ML-r²SCAN gives NbHf₄N₅ (I4/m, #87) an electron-phonon resistivity at 300 K of 26.2 micro-ohm cm.

ML-RPBE predicts that a (100) slab of Zr₃Nd₂N₃ (P4/n, #85) has a ΔE_C (RPBE) of 0.94 eV.

ML-r²SCAN predicts that one antimony and one niobium atom with their lattice sites swapped in BaSbNbO₆ (P-31c, #163) (charge: 0) has a formation energy of a close antisite pair of -0.07 eV.

ML-r2SCAN with HSE06 band edges gives the VAu₂/InGaAs₂(110) interface (remark: this method failed a lab check) a Schottky barrier Φn of 0.01 eV.

ML-r²SCAN gives the Cu host with Ti solute at T = 700 K a free energy of solute segregation to grain boundaries of -0.43 eV.

ML-r²SCAN gives amorphous P20Mg5Se75 (remark: a learned potential made the glass) a static relative permittivity of 10.0.

ML-r2SCAN+rVV10 predicts that 1L GeS on a NiSi₂(111) electrode has an unrelaxed work of separation W_sep of 1.08 J/m².

ML-r²SCAN gives one molybdenum and one arsenic atom with their lattice sites swapped in Si₄MoAs₁₀Pt₂ (P6₂22, #180) (charge: 0) a formation energy of a close antisite pair of 4.19 eV.

ML-DD-r2SCANH with spin-orbit coupling gives AlBe₃AgO₅ (R3m, #160) a predicted energy band gap of 4.56 eV.

ML-r²SCAN predicts that TiZrMg₂Y₃Pr₂S₁₃ (R-3m, #166) has an electron band mass of 1.60 m0.

ML-r²SCAN gives a (10-11) slab of Ni₂Lu (P6₃/mmc, #194) a WF of 3.32 eV.

ML-LDA gives a (101) slab of MnV₃O (P4/mmm, #123) a surface energy γ of 2.70 J/m².